At the ML-HSE06 level, HgBeO2 in P42/mmc shows an optical dielectric constant of 4.5.
At the ML-r2SCAN level, calcium arsenate (Ca$_{3}$(AsO$_{4}$)$_{2}$) in #36 shows a high-frequency dielectric constant ε$_{∞}$ (r2SCAN) of 3.0.
At the ML-r2SCAN level, CaTi$_{2}$ZnO$_{6}$ in #10 shows a high-frequency dielectric constant ε$_{∞}$ (r2SCAN) of 4.7.
According to ML-r2SCANh, Be$_{3}$WMo$_{2}$N$_{6}$ in #8 has an optical dielectric constant of 10.
At the ML-r2SCAN level, K$_{2}$CdZr$_{3}$S$_{8}$ in #160 shows a high-frequency dielectric constant ε$_{∞}$ (r2SCAN) of 5.8.
At the ML-r2SCAN level, Cd$_{6}$Zn(SeH)Se$_{6}$Cl in #31 shows a high-frequency dielectric constant ε$_{∞}$ (r2SCAN) of 5.7.
At the ML-r2SCAN level, Ra2Ba2O(O2)3 in P4/nmm shows a high-frequency dielectric constant ε$_{∞}$ (r2SCAN) of 3.6.
At the ML-HSE06 level, CuBi5O8 in Pmmn shows an optical dielectric constant of 5.4.
At the ML-r2SCAN level, lithium gallium selenide (LiGaSe$_{2}$) in #166 shows an optical dielectric constant of 8.
According to ML-HSE06, SrCaGeSe$_{4}$ in #1 has an optical dielectric constant of 5.5.
According to ML-r2SCAN and HSE06, AcSF in P4/nmm has an optical dielectric constant of 4.4.
At the ML-HSE06 level, MgZr$_{2}$O$_{5}$ in #15 shows an optical dielectric constant of 3.9.
According to ML-r2SCAN+U and HSE06, CaMgNiF₆ in P3̄1c has an optical dielectric constant of 2.1.
According to ML-r2SCAN, ScGaMoO6 in P42nm has a high-frequency dielectric constant ε$_{∞}$ (r2SCAN) of 5.8.
According to ML-HSE06, Na$_{5}$AgF$_{6}$ in #15 has an optical dielectric constant of 2.0.
According to ML-HSE06, CaYCuTe3 in P21/m has an optical dielectric constant of 7.8.